Crystal; Space group; System; Method; Remark; Result
SmNiAs2; No. 129; (101) face; ML-r²SCAN; -; work function 4.6 eV
crystalline W3Mg gate on a-SiO2; -; -; ML-r²SCAN; a learned potential made the glass; unrelaxed W_ad 2.1 J m-2
Y20Ga2Si2S11; No. 132; -; ML-r²SCAN; -; bare plasma frequency ω_pl 2.2 eV
NaBaAlS3; No. 62; -; ML-r²SCAN; -; predicted VBM–CBM gap 3.2 eV
Li2Si2O5; No. 37; -; ML-r²SCAN; -; r2SCAN electronic dielectric constant 2.4
junction between Ge and AlAs1−xPx (x = 0.875) on GaAs(110); -; -; ML-HSE06 + spin-orbit coupling; this method failed a lab check; hole barrier from Ge into AlAs0.125P0.875 1.5 eV
Na2Dy7As3Se6S2; P-31m; Zr on Dy's site; ML-DD-RSH-CAM; "further charges may be stable; 4f levels left out"; E(+1/0) - E_VBM 1.2 eV
LaZnZr2N4; No. 63; -; ML-r²SCAN; -; ΔE_f -1.5 eV per atom
CsRbLi2Cr2O8; No. 2; -; ML-r²SCAN; -; m_h* 12 m_e
Pt4CuSb3; Cmcm; (023) surface; ML-r2SCAN+rVV10; -; surface energy σ 1.0 J m-2
Ag2VI2(AsI4); No. 2; I_i defect; ML-HSE; further charges may be stable; E(+1/0) - E_VBM 0.6 eV
BeCuP; No. 62; Cu_Be defect, in the growth regime where the defect forms most readily; ML-r2SCAN with HSE06 band edges; further charges may be stable; formation energy with the Fermi level at midgap -0.1 eV
FrLaSnBr6; No. 149; -; ML-r2SCAN+rVV10; -; average electron effective mass 16 m_e
Mg2Nb2C; No. 164; -; ML-r²SCAN; -; bare plasma frequency ω_pl 4.2 eV
fcc Sc; -; scandium vacancy diffusion, path: the easiest; ML-r2SCAN on a learned potential's paths; -; E_m 0.5 eV
ordered NbSe0.5S1.5; No. 187; -; ML-r2SCAN+rVV10; -; bare plasma frequency ω_pl 1.6 eV
Rb3CuF6; No. 87; -; ML-HSE; -; predicted VBM–CBM gap 4.0 eV
amorphous B43Y22H20Al15 oxynitride with 33% N; -; -; ML-r2SCAN+rVV10; a learned potential made the glass; modulus of elasticity 91 GPa
Ge3N4; No. 62; nitrogen vacancy diffusion, ion charge: -3, path: the easiest; ML-r2SCAN on a learned potential's paths; -; E_m 1.4 eV
TiNb3Ni6Ir2; No. 11; (010) face; ML-r²SCAN; -; surface energy σ 2.5 J m-2
Ba3Pd gate on a-Al2O3; -; -; ML-r²SCAN; a learned potential made the glass; unrelaxed W_ad 2.1 J m-2
AuPd gate on a-HfO2; -; -; ML-r²SCAN; "a learned potential made the glass; this method failed a lab check"; metal gate effective work function 5.0 eV
CsNaCrBr4; C2/m; -; ML-r2SCAN+rVV10; -; G-modulus 9 GPa
La2Pt4Si2P; No. 119; (001) face; ML-RPBE; -; adsorption energy of atomic nitrogen at the GGA-RPBE level -0.3 eV